# Properties predicted by machine learning (not simulated directly)

| crystal | space group | method | Poisson ratio |
|---|---|---|---|
| Li6S(PS4)Cl | F-43m | ML-r2SCAN | 0.303 |
| Li4PdP4 | I-42m | ML-r2SCAN | 0.253 |
| Zr3Ni6Pb2F28 | I222 | ML-r2SCAN | 0.304 |
| GaLaCa | P4/nmm | ML-r2SCAN | 0.262 |
| Ti4C2PTe | P-6m2 | ML-r2SCAN | 0.220 |
| Si3YO6 | Cmmm | ML-r2SCAN | 0.307 |
| SnMg3Y4 | R-3m | ML-r2SCAN | 0.257 |
| ZnAgSiTe3 | P2_1/c | ML-r2SCAN | 0.290 |
| Ca4Sc28In7Ga15Ru7Pt | R-3m | ML-r2SCAN | 0.277 |
| TiAlCsO4 | Pna2_1 | ML-r2SCAN | 0.273 |
| Ca2Pt3In6 | P-62m | ML-r2SCAN | 0.372 |
| PbVS2 | P63/mmc | ML-r2SCAN | 0.320 |
| Fe8Ga6Nb4La3Ba6 | I4/m | ML-r2SCAN | 0.292 |
| SnLa3N | Cmmm | ML-r2SCAN+rVV10 | 0.274 |
| Cs7NaSi8 | Pa-3 | ML-r2SCAN | 0.293 |
| InAg2Zn | P4/mmm | ML-r2SCAN | 0.403 |
| Bi3BeBa4O12 | Im-3m | ML-r2SCAN | 0.250 |
| Cu2BiTe4 | P4/mmm | ML-r2SCAN | 0.370 |
| La3PtZn3 | Imm2 | ML-r2SCAN | 0.394 |
| Rh3InZn4Mg16Sr | P6/mmm | ML-r2SCAN | 0.269 |
| SrY2Ga5 | R32 | ML-r2SCAN | 0.235 |
| Ga3Gd2Sr3 | C2/m | ML-r2SCAN | 0.260 |
| BiGa2As | R-3m | ML-r2SCAN | 0.277 |
| InAuMgY | Cmc2_1 | ML-r2SCAN | 0.302 |